Estimates, from a fitted model

For each compound: ML-estimated Young's modulus [GPa]; ML-estimated highest zone-centre phonon frequency [cm-1]; ML-estimated Debye temperature [kelvin]; ML-estimated volume per atom [Å^3]
Cr3Ni2N | 282 530 510 10.8
ordered ZrSi0.875Ge0.125 | 238 414 510 17.6
Nb2C | 287 642 490 13.9
Pt0.75P0.25 | 134 391 200 14.7
Ag2S0.9Se0.1 | 28.1 299 150 19.3
AlLiSi3C2 | 224 785 780 12.5
Ba0.92Ni4Sn8.44Sb3.56 (Im-3, #204) | 105 205 260 23
ordered Al0.75In0.25N | 260 773 690 11.5